ML-r2SCAN on a learned potential's paths predicts that vacancy-mediated Fe self-diffusion in tetragonal FeCo2Al3 [P4/mmm] (path: the easiest) has a migration barrier of 1.47 eV.
ML-r2SCAN on a learned potential's paths predicts that vacancy-mediated O self-diffusion in orthorhombic neodymium oxysulfide [Pnnm] (ion charge: -2, path: the easiest) has a migration barrier of 0.79 eV.
ML-HSE06 on a learned potential's paths gives O migration by the vacancy mechanism in Gd3In5O12 [Ia-3d] (charge: -2, path: the easiest) a migration barrier of 0.55 eV.
ML-HSE06 on a learned potential's paths predicts that vacancy-mediated O self-diffusion in cubic Ra2CaMoO6 [Fm-3m] (ion charge: -2, path: the easiest) has a migration barrier of 0.97 eV.
ML-r2SCAN on a learned potential's paths predicts that vacancy-mediated B self-diffusion in orthorhombic Ta5B6 [Cmmm] (path: the easiest) has a migration barrier of 1.51 eV.
ML-r2SCAN+rVV10 on a learned potential's paths gives Te migration by the interstitial mechanism in Cs2Ca9Cd3Fe8Te20 [C2/m] (path: the easiest) a migration barrier of 0.62 eV.
ML-r2SCAN on a learned potential's paths gives Li interstitial migration in monoclinic Li7BiSe2 [C2/m] (ion charge: 2, path: the easiest) a migration barrier of 0.32 eV.
ML-r2SCAN on a learned potential's paths gives vacancy-mediated Co self-diffusion in cubic MnCo7 [Fm-3m] (path: the easiest) a migration barrier of 0.94 eV.
ML-r2SCAN on a learned potential's paths gives vacancy-mediated O self-diffusion in cubic magnesium aluminate [Fd-3m] (ion charge: -2, path: the easiest) a migration barrier of 1.06 eV.
ML-r2SCAN on a learned potential's paths gives Al migration by the interstitial mechanism in Ti6Pt7Al16 [Fm-3m] (path: the easiest) a migration barrier of 2.20 eV.
ML-HSE06 on a learned potential's paths predicts that vacancy-mediated O self-diffusion in cubic strontium plumbate [Pm-3m] (ion charge: -2, path: the easiest) has a migration barrier of 0.44 eV.
ML-HSE06 on a learned potential's paths gives vacancy-mediated Mg self-diffusion in triclinic Li6Mg2ZnTe6 [P-1] (ion charge: 2, path: the easiest) a migration barrier of 0.78 eV.
ML-r2SCAN on a learned potential's paths gives S migration by the interstitial mechanism in Bi3Te2S [P-3m1] (path: the easiest) a migration barrier of 0.65 eV.
ML-r2SCAN on a learned potential's paths predicts that vacancy-mediated Rh self-diffusion in tetragonal ZrCoRh2B [P4/mmm] (path: the easiest) has a migration barrier of 2.57 eV.
ML-HSE06 on a learned potential's paths predicts that Mg interstitial migration in orthorhombic MgZnHg7S9 [Amm2] (ion charge: 2, path: the easiest) has a migration barrier of 0.72 eV.
ML-r2SCAN on a learned potential's paths gives Zr migration by the vacancy mechanism in Zr5GaSn3 [P63/mcm] (path: the easiest) a migration barrier of 1.77 eV.
ML-HSE06 on a learned potential's paths gives O interstitial migration in trigonal AlWO5 [P-3] (ion charge: 1, path: the easiest) a migration barrier of 1.17 eV.
ML-r2SCAN on a learned potential's paths gives O interstitial migration in triclinic Ba3Ga2O6 [P-1] (ion charge: -2, path: the easiest) a migration barrier of 0.88 eV.
ML-r2SCAN on a learned potential's paths predicts that vacancy-mediated O self-diffusion in tetragonal LaGd(PO4)2 [I-4m2] (ion charge: -2, path: the easiest) has a migration barrier of 0.77 eV.
ML-HSE06 on a learned potential's paths gives vacancy-mediated Zr self-diffusion in monoclinic CaLu4ZrN6 [C2/m] (ion charge: 2, path: the easiest) a migration barrier of 3.49 eV.
ML-r2SCAN on a learned potential's paths gives Am interstitial migration in orthorhombic BaCuAmS3 [Cmcm] (path: the easiest) a migration barrier of 1.28 eV.
ML-HSE06 on a learned potential's paths predicts that Ra migration by the interstitial mechanism in Ra2ZrTiO6 [Fm-3m] (charge: 2, path: the easiest) has a migration barrier of 0.32 eV.
ML-r2SCAN on a learned potential's paths predicts that Ga migration by the interstitial mechanism in Pd2Ga3 [P-3m1] (path: the easiest) has a migration barrier of 0.30 eV.
ML-HSE06 on a learned potential's paths predicts that vacancy-mediated O self-diffusion in tetragonal quicklime [P4/nmm] (ion charge: -2, path: the easiest) has a migration barrier of 1.20 eV.